Surrogate-model predictions

SiC (space group F-43m), Ti atom at an interstitial site with charge +3, 3C by surrogate r2SCAN -> hopping barrier for long-range diffusion 2.77 eV
beta-Ga2O3 (space group C2/m), vacancy of O next to interstitial vanadium (V, which isn't a vacancy) by ML-predicted HSE06 -> binding energy (positive if they attract) (v_O(+2) + vanadium_i(+3) → v_O–vanadium_i(+5)) -1.46 eV
CdTe, Ge atom at an interstitial site with charge +2, zinc-blende by surrogate r2SCAN -> activation energy for migration 0.79 eV
HfO2 (space group Pca21), Se_O-Zr_Hf pair by estimated HSE06 -> neutral complex dissociation energy 0.04 eV
zinc-blende GaAs, complex of interstitial Li and the Ba_Ga substitutional defect at nearest-neighbour separation by ML-predicted HSE06 -> binding energy of the complex formed via Ba_Ga(-1) + Li_i(+1) → Ba_Ga–Li_i(0) 0.53 eV
bulk 2H-WS2, Li_i defect adjacent to the Li interstitial by ML-HSE06 -> pair binding energy at total charge 0 -0.42 eV
wurtzite AlN, Cr at an interstitial site and Ge on the Al sublattice side by side by ML-estimated HSE06 -> binding energy when E_F lies at mid-gap -0.51 eV
monoclinic ZrO2, substitutional Cl on the O site adjacent to an extra C atom between lattice sites by ML-predicted HSE06 (remark: shallow levels aren't counted) -> transition level above valence band (+5/+2) 2.68 eV
anatase TiO2, Ta on Ti's site next to Y on Ti's site by estimated HSE06 (remark: shallow levels aren't counted) -> +2/+1 thermodynamic level (from VBM) 0.81 eV
alpha-quartz SiO2 (space group P3221), F on the O sublattice paired with the Li_i defect at nearest-neighbour distance by ML-HSE06 (remark: shallow levels aren't counted) -> transition level above valence band (+2/0) 3.75 eV
α-Al2O3, one Cu atom in an interstitial position with the Ge-on-Al substitution as its nearest neighbour by ML-predicted HSE06 -> binding energy of the -2 complex 1.55 eV
2H-MoS2 (space group P63/mmc), extra, interstitial N atom beside substitutional Re on the Mo sublattice by ML-predicted HSE06 -> pair binding energy at total charge 0 0.86 eV